These calculated values have been blurred a little, so none is exact.

The short answer is that the approximate HSE06 ΔE<sub>seg</sub> (Si<sub>0.5</sub>Ge<sub>0.5</sub> bulk → interface) for interstitial oxygen at the interface of Si<sub>0.5</sub>Ge<sub>0.5</sub> grown on (111)-oriented silicon (1.95×10¹⁴ atoms/cm²) (remark: the alloy is an ordered stand-in) is 0.0 eV.
Checked the approximate r²SCAN ΔE<sub>seg</sub> (Si<sub>0.75</sub>Ge<sub>0.25</sub> bulk → interface) for Sn in place of Ge or Si at the interface of Si0.75Ge0.25 on Si(110) (1.19×10¹⁴ per cm²) (remark: the alloy is an ordered stand-in) and got 0.0 eV.
Applied to P in place of Ge or Si at the interface of Si0.5Ge0.5 on Ge(001) (1.55×10¹⁴ per cm²) (remark: the alloy is an ordered stand-in), approximate HSE06 gives the ΔE<sub>seg</sub> (Si<sub>0.5</sub>Ge<sub>0.5</sub> bulk → interface) as 0.1 eV.
In the case of interstitial copper at the interface of germanium grown on (110)-oriented silicon (1.59×10¹⁴ atoms/cm²) (remark: another sort of site lies lower), the energy change on moving the impurity from bulk germanium to the interface from approximate HSE06 is about -0.3 eV.
Checked the approximate HSE06 ΔE<sub>seg</sub> (GaAs bulk → interface) for a substitutional Al impurity (Ga or In site) at the In<sub>0.5</sub>Ga<sub>0.5</sub>P/GaAs(001) interface (1.56×10¹⁴ atoms/cm²) and got -0.05 eV.
The approximate HSE06 data give the energy change on moving the impurity from bulk silicon to the interface for interstitial lithium at the interface of germanium grown on (001)-oriented silicon (1.69×10¹⁴ atoms/cm²) as about 0.0 eV.
Result for Te in place of P at the interface of In0.5Al0.5P on In0.5Ga0.5P(001) (1.55×10¹⁴ per cm²), approximate HSE06 level, ΔE<sub>seg</sub> (In<sub>0.5</sub>Ga<sub>0.5</sub>P bulk → interface): about 0.1 eV.
Turning to Sc substituting for Ga at the InAs/GaSb(001) heterointerface (1.33×10¹⁴ atoms/cm²), the approximate HSE06 ΔE<sub>seg</sub> (GaSb bulk → interface) amounts to about -0.1 eV.
Property: energy change on moving the impurity from bulk silicon to the interface; system: an interfacial Te_Ge or Te_Si defect in the Si<sub>0.75</sub>Ge<sub>0.25</sub>/Si(001) heterostructure (1.69×10¹⁴ atoms/cm²) (remark: the alloy is an ordered stand-in); approximate r²SCAN value: -0.07 eV.
For an interfacial Bi_Ge or Bi_Si defect in the Si<sub>0.75</sub>Ge<sub>0.25</sub>/Si(110) heterostructure (0.6×10¹⁴ atoms/cm²) (remark: the alloy is an ordered stand-in), the ΔE<sub>seg</sub> (Si<sub>0.75</sub>Ge<sub>0.25</sub> bulk → interface) expected from approximate r²SCAN is -0.01 eV.
Estimated ΔE<sub>seg</sub> (In<sub>0.5</sub>Ga<sub>0.5</sub>As bulk → interface) for a substitutional Cd impurity (Ga or In site) at the In<sub>0.5</sub>Ga<sub>0.5</sub>As/InP(001) interface (1.43×10¹⁴ atoms/cm²) (approximate HSE06): about 0.13 eV.
Within approximate HSE06, the ΔE<sub>seg</sub> (In<sub>0.5</sub>Ga<sub>0.5</sub>As bulk → interface) for a substitutional N impurity (As or P site) at the In<sub>0.5</sub>Ga<sub>0.5</sub>As/InP(001) interface (1.43×10¹⁴ atoms/cm²) comes to about -0.08 eV.
The approximate r²SCAN prediction for the energy change on moving the impurity from bulk germanium to the interface of C substituting for Ge at the interface between GaAs and the Ge(001) substrate (1.55×10¹⁴ atoms/cm²) is about -0.38 eV.
Estimated ΔE<sub>seg</sub> (Si<sub>0.75</sub>Ge<sub>0.25</sub> bulk → interface) for O as an interstitial at the interface of Si0.75Ge0.25 on Si(110) (0.6×10¹⁴ per cm²) (remark: the alloy is an ordered stand-in) (approximate r²SCAN): about -0.1 eV.
As for Tl in place of Ge or Si at the interface of Ge on Si(110) (1.59×10¹⁴ per cm²), the energy change on moving the impurity from bulk germanium to the interface with approximate HSE06 comes out at 0.0 eV.
The approximate r²SCAN result for the energy change on moving the impurity from bulk silicon to the interface of an interfacial Al_Ge or Al_Si defect in the Si<sub>0.5</sub>Ge<sub>0.5</sub>/Si(111) heterostructure (1.95×10¹⁴ atoms/cm²) (remark: the alloy is an ordered stand-in) is -0.4 eV.
The entry for S in place of Si at the interface of GaP on Si(001) (0.84×10¹⁴ per cm²) records the approximate r²SCAN energy change on moving the impurity from bulk silicon to the interface as -0.33 eV.
The approximate r²SCAN ΔE<sub>seg</sub> (Al<sub>0.25</sub>Ga<sub>0.75</sub>N bulk → interface) for O substituting for N at the Al<sub>0.25</sub>Ga<sub>0.75</sub>N/GaN(0001) heterointerface (2.85×10¹⁴ atoms/cm²) is about 0.03 eV.
